Approximate values: calculated results with some random noise added.

For a F–N defect pair (F<sub>i</sub>–N<sub>O</sub>) in m-O<sub>2</sub>Zr (remark: N_O–F_i(+3) can rearrange into a lower defect; the host may rearrange around N_O–F_i(+3); N_O–F_i can rearrange into a lower defect), we find the approximate HSE metastable (3+/2+) level's depth below the conduction band minimum to be 3.71 eV.
The metastable (2+/+) level's depth below the conduction band minimum for a H–vacancy defect pair (H<sub>i</sub>–V<sub>O</sub>) in rutile (O<sub>2</sub>Ti) (remark: sensitive to the host's soft mode; the atom fills the vacancy), according to approximate HSE, is about 1.5 eV.
The approximate HSE metastable (2-/3-) level's depth below the conduction band minimum for a La–Ge defect pair (La<sub>Zr</sub>–Ge<sub>Zr</sub>) in monoclinic O<sub>2</sub>Zr is about 1.4 eV.
The metastable (2+/+) level's depth below the conduction band minimum for a F–F defect pair (F<sub>O</sub>–F<sub>O</sub>) in HfO<sub>4</sub>Zr (Pc, an ordered alloy), according to approximate HSE, is 0.60 eV.
Within approximate HSE, the metastable (0/-) level's depth below the conduction band minimum for an Y–Al defect pair (Y<sub>Hf</sub>–Al<sub>Si</sub>) in zircon-type HfO<sub>4</sub>Si comes to about 6.83 eV.
The table lists the approximate HSE metastable (2+/+) level's depth below the conduction band minimum for a Sc–S defect pair (Sc<sub>Hf</sub>–S<sub>O</sub>) in monoclinic HfO<sub>2</sub> (P2<sub>1</sub>/c) (remark: a level of S_O–Sc_Hf may be missing) as about 4.0 eV.
